Crystal, Symmetry, Functional, Reflectivity at 650 nm [%]
intermetallic HfZrRu6, "P-4, tetragonal", ML-DFT (r2SCAN), 67.2
Ca9Sb3C2, "P-3m1, trigonal", ML-r²SCAN+rVV10, 28.7